Estimated by a model fitted to DFT

{"formula": "tetragonal In(001) on top of tetragonal SnO(001)", "xc": "ML-predicted r2SCAN+rVV10", "remark": "this method failed a lab check: work of separation", "ideal work of separation (W_sep) [J m-2]": 0.36}
{"formula": "Pm-3m TiIr3(111) on P21 Te2O5(001)", "xc": "ML-predicted r2SCAN+rVV10", "remark": "this method failed a lab check: work of separation", "ideal work of separation (W_sep) [J m-2]": 1.76}
{"formula": "orthorhombic ZrPtGe(101) on top of cubic Ag(111)", "xc": "ML-predicted r2SCAN+rVV10", "ideal work of separation (W_sep) [J m-2]": 2.29}
{"formula": "cubic Ra(110) on top of hexagonal MoP(10-10)", "xc": "ML-predicted r2SCAN+rVV10", "ideal work of separation (W_sep) [J m-2]": 2.13}
{"formula": "rhombohedral CdCl2(0001) on top of cubic BaF2(111)", "xc": "ML-predicted r2SCAN+rVV10", "ideal work of separation (W_sep) [J m-2]": 0.22}
{"formula": "rhombohedral Ni3S2(10-11) on top of cubic BaNbO3(100)", "xc": "ML-predicted r2SCAN+rVV10", "ideal work of separation (W_sep) [J m-2]": 1.87}
{"formula": "orthorhombic SrSn(001) on top of orthorhombic Ca3GeO(121)", "xc": "ML-predicted r2SCAN+rVV10", "remark": "this method failed a lab check: work of separation", "ideal work of separation (W_sep) [J m-2]": 1.04}
{"formula": "cubic SnF3(100) on top of cubic MgO(100)", "xc": "ML-predicted r2SCAN+rVV10", "ideal work of separation (W_sep) [J m-2]": 0.47}
{"formula": "Pbca PdS2(001) on F-43m ZnS(110)", "xc": "ML-predicted r2SCAN+rVV10", "ideal work of separation (W_sep) [J m-2]": 0.31}
{"formula": "cubic LiTl(110) on top of orthorhombic ZnO2H2(001)", "xc": "ML-predicted r2SCAN+rVV10", "remark": "this method failed a lab check: work of separation", "ideal work of separation (W_sep) [J m-2]": 1.28}
{"formula": "cubic YPd3(111) on top of hexagonal WC(10-11)", "xc": "ML-predicted r2SCAN+rVV10", "ideal work of separation (W_sep) [J m-2]": 3.35}
{"formula": "Al3Sc(111) on OsB2(210) (ruthenium diboride structure)", "xc": "ML-predicted r2SCAN+rVV10", "remark": "this method has passed no lab check, and failed one on pairs that react", "separation work [J m-2]": 2.97}
{"formula": "orthorhombic Cu3Sn(100) on top of cubic ScSb(100)", "xc": "ML-predicted r2SCAN+rVV10", "ideal work of separation (W_sep) [J m-2]": 1.26}
{"formula": "cubic YAg(110) on top of cubic ThN(100)", "xc": "ML-predicted r2SCAN+rVV10", "ideal work of separation (W_sep) [J m-2]": 1.68}
{"formula": "Ru(0001)/wurtzite-type BeO(10−10) interface", "xc": "ML-predicted r2SCAN+rVV10", "remark": "this method failed a lab check: a work of adhesion's change between two substrates", "separation work [J m-2]": 0.9}
{"formula": "cubic ScPt3(110) on top of cubic ScAl3(110)", "xc": "ML-predicted r2SCAN+rVV10", "ideal work of separation (W_sep) [J m-2]": 5.57}
{"formula": "Pnma ZrPtGe(100) on Fm-3m InTe(100)", "xc": "ML-predicted r2SCAN+rVV10", "ideal work of separation (W_sep) [J m-2]": 2.27}
{"formula": "orthorhombic Ti6Ge5(010) on top of cubic K(110)", "xc": "ML-predicted r2SCAN+rVV10", "ideal work of separation (W_sep) [J m-2]": 1.07}
{"formula": "tetragonal Hf3Te2(001) on top of cubic ZrMo2(100)", "xc": "ML-predicted r2SCAN+rVV10", "ideal work of separation (W_sep) [J m-2]": 2.03}
{"formula": "Sn(100)/C(110) (diamond type) interface", "xc": "ML-predicted r2SCAN+rVV10", "remark": "this method failed its lab check", "separation work [J m-2]": 2.33}
{"formula": "cubic LaRh2(111) on top of orthorhombic Pd3B(010)", "xc": "ML-predicted r2SCAN+rVV10", "ideal work of separation (W_sep) [J m-2]": 3.48}
{"formula": "I222 Ag2BaSnS4(010) on P4/nmm AgLaOS(001)", "xc": "ML-predicted r2SCAN+rVV10", "ideal work of separation (W_sep) [J m-2]": 0.68}
{"formula": "Fm-3m Ir(111) on P-421m BaTe3(101)", "xc": "ML-predicted r2SCAN+rVV10", "remark": "this method failed a lab check: work of separation", "ideal work of separation (W_sep) [J m-2]": 1.88}
{"formula": "Li(110)/TiO2(110) (brookite type) interface", "xc": "ML-predicted r2SCAN+rVV10", "remark": "this method failed a lab check: a work of adhesion's change between two substrates", "separation work [J m-2]": 2.56}
{"formula": "P6/mmm LaGa2(10-11) on R-3m Ti5Al2C3(0001)", "xc": "ML-predicted r2SCAN+rVV10", "ideal work of separation (W_sep) [J m-2]": 2.89}
{"formula": "rhombohedral PdCoO2(01-12) on top of cubic RbBr(110)", "xc": "ML-predicted r2SCAN+rVV10", "remark": "this method failed a lab check: work of separation", "ideal work of separation (W_sep) [J m-2]": 0.45}
{"formula": "cubic TaN(100) on top of cubic BaSe(100)", "xc": "ML-predicted r2SCAN+rVV10", "remark": "this method failed a lab check: work of separation", "ideal work of separation (W_sep) [J m-2]": 0.76}
{"formula": "cubic NdS(100) on top of orthorhombic NbB(010)", "xc": "ML-predicted r2SCAN+rVV10", "ideal work of separation (W_sep) [J m-2]": 2.17}
{"formula": "hexagonal Pt2Si3(0001) on top of cubic LaCd(100)", "xc": "ML-predicted r2SCAN+rVV10", "ideal work of separation (W_sep) [J m-2]": 3.21}
{"formula": "cubic LuPd(110) on top of tetragonal PtS(101)", "xc": "ML-predicted r2SCAN+rVV10", "remark": "this method failed a lab check: work of separation", "ideal work of separation (W_sep) [J m-2]": 2.98}
{"formula": "monoclinic ZrTe3(001) on top of orthorhombic SrSnO3(001)", "xc": "ML-predicted r2SCAN+rVV10", "remark": "this method failed a lab check: work of separation", "ideal work of separation (W_sep) [J m-2]": 0.4}
{"formula": "Ag(001)/orthorhombic perovskite-type LaScO3(100) interface", "xc": "ML-predicted r2SCAN+rVV10", "remark": "this method failed a lab check: a work of adhesion's change between two substrates", "separation work [J m-2]": 0.93}